Estimates from a network trained on simulations for real and hypothetical materials (not simulated directly)

We ran ML-r2SCAN meta-GGA on Mg6Ir5 (I4/mmm) and found that its E_coh is 4.4 eV/atom.

We ran ML-r2SCAN meta-GGA on CaPd4Zn2Al (R-3m) and found that its interband ε_2 at 1 eV is 17.

When Cu4VO4 (P21/m) is calculated with ML-r2SCAN+U, the ω_max is 787 cm-1.

When In6SrBa2Ge3O18 (C2221, no. 20) is calculated with ML-r2SCAN meta-GGA, the formation enthalpy with spin-orbit coupling is -2.1 eV/atom.

When magnesium zirconate (R-3, no. 148) is calculated with ML-r2SCAN+U shifted to the HSE06 gap, the predicted absorption onset energy minus bandgap is 0.07 eV.

We ran ML-r2SCAN meta-GGA on InMgSc (P-62m, no. 189) and found that its intensity reflection coefficient at 550 nm is 59 %.

We ran ML-r2SCAN with HSE06 band edges on Fe on La's site in La2O3 (P-3m1) (in the growth that favours it most) (remark: further charges may be stable) and found that its formation energy (charge -1, Fermi level at VBM) is 4.6 eV.

We ran ML-r2SCAN meta-GGA on Ir6Sr2As3 (P-62m, no. 189) and found that its maximum plasma energy ħω_p is 2.9 eV.

When Rh6Sc5Ac8 (R3m, no. 160) is calculated with ML-r2SCAN meta-GGA, the formation enthalpy with spin-orbit coupling is -0.6 eV/atom.

We ran ML-r2SCAN with HSE06 band edges on a La substitutional on Ca (La_Ca) in PdCaP2O7 (Imma, no. 74) (defect formation energy minimized over growth conditions) (remark: further charges may be stable) and found that its formation energy (charge 0, Fermi level at VBM) is 1.9 eV.

We ran ML-r2SCAN meta-GGA on Mg4As2O9 (P-3c1, no. 165) (at T = 300 K) and found that its median heat-carrier speed is 4.6 km/s.

We ran ML-r2SCAN+rVV10 on Sn5AgGa5MnSe14 (C2/c, no. 15) (at T = 300 K) and found that its percent of heat-carrying phonon scattering due to four-phonon processes is 15.

When GaTi4N (P63/mmc, no. 194) is calculated with ML-r2SCAN meta-GGA, the mass density is 5.4 g/cm3.

We ran ML-r2SCAN meta-GGA on ZnCuRu (P4/nmm, no. 129) and found that its optical absorption per unit volume of a small spherical particle in water between 400 and 700 nm is 10 μm²/μm³.

We ran ML-r2SCAN + SOC on NdTlF4 (I41/amd, no. 141) and found that its SOC-induced spin-splitting parameter α (conduction band) is 0.000 eV Å.

When IrCu10Al15Ti6 (P4/mmm, no. 123) is calculated with ML-r2SCAN meta-GGA, the opaque-surface solar absorptance α_sol is 42 %.